Learned estimates of DFT results for known or invented materials

We ran ML-DFT (r2SCAN) on Al$_{2}$Ga$_{2}$N$_{3}$ [Im$\bar{3}$m] and found that its mean sound speed is 4.79 km s⁻¹.
When LaRuCoB$_{2}$ [I$\bar{4}$m2] is calculated with ML-DFT (r2SCAN), the mean sound speed is 3.49 km s⁻¹.
When AlFe$_{8}$Pd [Cm] is calculated with ML-DFT (r2SCAN), the mean sound speed is 3.18 km s⁻¹.
We ran ML-DFT (r2SCAN) on BIr$_{2}$O$_{6}$ [P321] and found that its mean sound speed is 4.07 km s⁻¹.
When Zr$_{3}$Nb$_{4}$Zn$_{2}$ [I4/mmm] is calculated with ML-DFT (r2SCAN), the mean sound speed is 2.48 km s⁻¹.
We ran ML-r2SCAN+U on Ca3Mn2RhO9 [P-3m1] and found that its mean sound speed is 5.03 km s⁻¹.
We ran ML-DFT (r2SCAN) on Sr$_{3}$TeO$_{6}$ [R$\bar{3}$] and found that its mean sound speed is 3.02 km s⁻¹.
When V$_{2}$RhAl$_{3}$ [P6$_{3}$/mmc] is calculated with ML-DFT (r2SCAN), the mean sound speed is 4.60 km s⁻¹.
When OsTaNb$_{4}$ [P4/mmm] is calculated with ML-DFT (r2SCAN), the mean sound speed is 2.76 km s⁻¹.
When NdMg8Sc7Ir16 [P4/mmm] is calculated with ML-DFT (r2SCAN), the mean sound speed is 2.81 km s⁻¹.
We ran ML-DFT (r2SCAN) on ZnCu$_{2}$SiP$_{9}$ [P1] and found that its mean sound speed is 4.23 km s⁻¹.
When CrGe2 [Pnma] is calculated with ML-DFT (r2SCAN), the mean sound speed is 3.58 km s⁻¹.
We ran ML-DFT (r2SCAN) on CaLa2YNi2 [Immm] and found that its mean sound speed is 1.86 km s⁻¹.
When LaPd$_{4}$In$_{6}$ [I$\bar{4}$2m] is calculated with ML-DFT (r2SCAN), the mean sound speed is 2.43 km s⁻¹.
We ran ML-DFT (r2SCAN) on MnZn$_{5}$FeIr$_{5}$Au$_{7}$ [P4/mmm] and found that its mean sound speed is 2.08 km s⁻¹.
We ran ML-r2SCAN+rVV10 on Y$_{2}$Er$_{2}$MgTe$_{7}$ [C2/m] and found that its mean sound speed is 2.16 km s⁻¹.
When Y$_{21}$Zn$_{12}$Pd$_{23}$Rh$_{14}$Au$_{2}$ [Amm2] is calculated with ML-DFT (r2SCAN), the mean sound speed is 2.41 km s⁻¹.
We ran ML-DFT (r2SCAN) on Ti3Ir2Ga [P4/mmm] and found that its mean sound speed is 3.19 km s⁻¹.
When Cs$_{5}$NbPb$_{2}$Br$_{6}$Cl$_{8}$ [Pnma] is calculated with ML-r2SCAN+rVV10, the mean sound speed is 1.50 km s⁻¹.
When Ho$_{6}$MnBi$_{2}$ [P$\bar{6}$2m] is calculated with ML-r2SCAN+rVV10, the mean sound speed is 2.15 km s⁻¹.
When YEr$_{2}$ScSi$_{4}$Ge$_{4}$Pt$_{4}$ [Amm2] is calculated with ML-DFT (r2SCAN), the mean sound speed is 2.79 km s⁻¹.
We ran ML-DFT (r2SCAN) on ScTa$_{2}$Ni$_{7}$Ru$_{4}$ [F$\bar{4}$3m] and found that its mean sound speed is 3.28 km s⁻¹.
We ran ML-DFT (r2SCAN) on CsTiAl$_{4}$Ga$_{2}$ [P4/mmm] and found that its mean sound speed is 3.00 km s⁻¹.
When ZrCoNiAl [F$\bar{4}$3m] is calculated with ML-DFT (r2SCAN), the mean sound speed is 3.98 km s⁻¹.